Estimates, from a fitted model

# ML-estimated energy gap [eV]; ML-estimated high-frequency relative permittivity; ML-estimated volume per atom V₀ [Å³/atom]; ML-estimated bulk modulus B [GPa]; ML-estimated formation energy [eV/atom]
Gd4InSbS9 = 2.11 7.4 22.6 64 -1.7
BiSeCl (bismuth selenochloride) = 1.52 8.6 27.4 30.0 -0.67
Zn2Sc2Ge4O13 = 5.13 3.39 12.02 133 -2.4
Zn2.85Mg0.15P2 = 1.45 10.3 18.67 72 -0.39
Ce0.74Nd0.26O1.915 = 3.17 5.3 13.74 184 -3.8
H2Zr6O13 = 5.08 4.45 11.18 174 -3.4
LaNb3O9 = 3.39 5.5 12.81 150 -3.1
LiLaGe0.7Si0.3S4 = 3.31 5.5 22.1 46.6 -1.5
V0.5888P0.3312Sb0.92O4 = 2.59 3.78 12.98 56 -2.0
AgInSiSe4 = 2.17 6.7 25.5 36.5 -0.53
huntite-type praseodymium aluminum borate = 6.95 3.09 9.16 184 -3.2
Cd0.5In2.1375Ga0.1125Ag0.25Te4 = 0.79 8.7 34.2 28.6 -0.41
BaIn4Se7 = 2.08 6.5 28.7 32.8 -0.9
NiS0.1O0.9 (R-3m) = 2.89 5.8 9.62 180 -1.2
HfS1.87Te0.13 = 1.32 7.6 23.2 38.6 -1.7
KInAg2S3 = 2.13 5.4 24.2 33.5 -0.67
Bi2SeCl2O11 = 4.30 3.71 15.01 40.7 -0.57
Fe0.9Ge0.1Se = 0.76 10.5 19.21 36.7 -0.37
GdNO4 = 4.75 3.31 12.30 82 -1.8
Hf0.15Ti0.85Se2 = 0.08 14.9 22.1 39.6 -1.2
ErNi2SbO6 = 2.90 3.99 11.22 180 -2.1
Fe0.99Nd0.01AsSe = 0.26 21.9 15.95 114 -0.36
Sb2S0.3Se2.7 = 1.17 15.2 26.8 29.6 -0.26
Cs0.8K3.2Zr3Se15 = 1.82 6.4 29.1 22.5 -1.1
Mg0.75Cd0.25Zn2As2 = 0.95 12.4 20.0 60 -0.40
SiAg2HgTe4 = 0.90 10.3 30.2 39.4 -0.14
Ba5As3 = 0.62 10.4 36.8 33.7 -1.2
Rb3Sb2Cl9 = 2.80 3.58 31.8 14.7 -1.5
SrBa6Sb6Ag4 = 0.65 11.3 33.7 37.9 -0.9
Cu1.728Mn0.192O0.99N0.09 = 2.14 6.7 12.83 107 -0.69
Eu0.92GeHgSn0.08Se4 = 2.02 7.5 27.3 35.6 -0.9
Nd2RuZnO6 = 0.92 5.7 12.16 165 -2.6